Surrogate-model predictions

ML-r²SCAN+rVV10 predicts that CuPd(110) on O-ended PdCoO2(0001) (delafossite structure) (remark: this method has passed no lab check, and failed one on pairs that react) has a W$_{sep}$ of 2.92 J m⁻².